1. AgGaCdMgS4 (P1, #1), at a temperature of 300 K: ML-r²SCAN+rVV10 κ_lat without phonon-isotope scattering 1.84 W/(m K)
2. InCa2CN (P2_1/m, #11): ML-r2SCAN electronic dielectric constant 8.3
3. Al0.375Ga0.625As0.4375P0.5625/InAs, strained to InP (001): ML-HSE06 + spin-orbit coupling (remark: this method failed a lab check) valence band offset Ev(Al0.375Ga0.625As0.4375P0.5625) − Ev(InAs) -0.29 eV
4. In3ZnSc4Se4S (P2/m, #10): ML-r2SCAN estimated electronic band gap 0.00 eV
5. double-layer TiNBr: ML-r²SCAN+rVV10 (remark: this method failed a lab check) work of adhesion (Wad) 0.245 J m⁻²
6. Sr3Te2O9 (P6_3/mmc, #194), As(Te): ML-HSE06 (remark: further charges may be stable) (0/−) thermodynamic transition level above the valence band edge 1.14 eV
7. glassy Ba76Mg14La10: ML-r2SCAN (remark: a learned potential made the glass) material density 4.35 g/cm^3
8. amorphous La0.8Ta0.2O1.7/GaN: ML-r²SCAN with hybrid band edges (remark: a learned potential made the glass; this method failed a lab check) conduction band offset (La0.8Ta0.2O1.7 relative to GaN) 1.86 eV
9. Ba4HfO6 (R-3c): ML-r2SCAN electronic dielectric constant 4.05
10. BC6O (P3m1, #156): ML-r2SCAN shear modulus G 138 GPa
11. (Al2O3)0.325(MgO)0.636(TiO2)0.04 glass: ML-r2SCAN (remark: a learned potential made the glass) formation energy per atom (ΔEf) -3.00 eV/atom
12. TiN(001)/monazite-type LaPO4(010) interface: ML-r²SCAN+rVV10 (remark: this method failed a lab check) separation work 0.66 J m⁻²